Learned estimates of DFT results (not calculations):

Within ML-r2SCAN+rVV10, amorphous Ni39Ti27Hf23Mg11 oxide (remark: a learned potential made the glass) is found to have a Young's modulus of elasticity of 125 GPa.

P13.1Hf10.5La4.1Ge4.1O68.2 glass was studied in ML-r2SCAN+rVV10 (remark: a learned potential made the glass), where its Young's modulus of elasticity equals 71 GPa.

Within ML-r2SCAN, glassy nickel-aluminum-tantalum (45 at.% Ni, 43 at.% Al and 12 at.% Ta) (remark: a learned potential made the glass; the modulus is about 15% above a fully relaxed glass's) is found to have a Young's modulus of elasticity of 143 GPa.

Ga14.6Al9.2In9.2Zn8.8O58.2 glass was studied in ML-r2SCAN+rVV10 (remark: a learned potential made the glass), where its Young's modulus of elasticity equals 110 GPa.

Within ML-r2SCAN, glassy tantalum-molybdenum-boron (61 at.% Ta, 8 at.% Mo and 31 at.% B) (remark: a learned potential made the glass; the modulus is about 15% above a fully relaxed glass's) is found to have a Young's modulus of elasticity of 234 GPa.

Within ML-r2SCAN+rVV10, B19.4Sn17.2O63.4 glass (remark: a learned potential made the glass) is found to have a Young's modulus of elasticity of 81 GPa.

Within ML-r2SCAN+rVV10, Sn29.1P3.6O67.3 glass (remark: a learned potential made the glass) is found to have a Young's modulus of elasticity of 112 GPa.

Within ML-r2SCAN, tungsten-silicon-boron glass (11 at.% W, 62 at.% Si and 27 at.% B) (remark: a learned potential made the glass; the modulus is about 15% above a fully relaxed glass's) is found to have a Young's modulus of elasticity of 123 GPa.

amorphous La32Ti29Ta21Zr18 oxide was studied in ML-r2SCAN+rVV10 (remark: a learned potential made the glass), where its Young's modulus of elasticity equals 101 GPa.

Ta24.7La5.4O69.9 glass was studied in ML-r2SCAN+rVV10 (remark: a learned potential made the glass), where its Young's modulus of elasticity equals 86 GPa.

Within ML-r2SCAN+rVV10, Ti14.2La7.6Bi6.6Nb6.2O65.3 glass (remark: a learned potential made the glass) is found to have a Young's modulus of elasticity of 86 GPa.

amorphous Co82Ge18 oxide was studied in ML-r2SCAN+rVV10 (remark: a learned potential made the glass), where its Young's modulus of elasticity equals 98 GPa.